crystal & space group & functional & Drude plasma energy ħΩ_p [eV] \\
\hline
Ta9Ti18InCuBi3 & R3m & ML-r2SCAN & 1.76 \\
Sr₂Ta₄AsP₃ & #2 & ML-r2SCAN & 2.43 \\